Estimates, from a fitted model

Columns: ML-estimated volume per atom V₀ [Å³]; ML-estimated melting point [kelvin]; ML-estimated Debye temperature Θ_D [kelvins]; ML-estimated bulk modulus [GPa]
NiPt3 14.11 1765 284 260
Cl6Pb2Pt 25.4 723 146 29
BMnO6P 11.09 1154 550 65
BaV2CdO7 14.72 1265 312 59
Cl6HfSe6 28.4 505 143 13
MgO7SrV2 13.23 1315 425 67
BMgPt3 13.77 1587 276 200
Tb4GaSb0.6Bi0.4S9 22.1 1509 274 68
DyH6C6Br4N3 16.22 650 192 12
TlB3H12C5Se2 11.97 480 212 11
Pd2Sb2Ti 19.24 1278 230 110
CuLuSb2S6 22.1 1019 237 44
MgV5H20NO22 9.74 650 392 34
Ag2FeO8SrV2 13.18 1347 357 100
Tm0.97Ho0.03Te3 (Cmcm) 29.0 1359 174 47
C5SeY3 15.71 2111 374 90
F6NaNi2Ti 11.82 1150 407 68
CoRb2S2 28.5 1125 191 25
AgS7SiY3 20.4 1521 314 72
BaBi2CuO7 14.58 1261 283 80
LuB5SO10 (Iba2) 11.59 1233 508 80
CaMoO8S2 13.35 857 344 37
CePt3 17.79 1938 225 170
AlCNa3O5 11.67 1259 487 58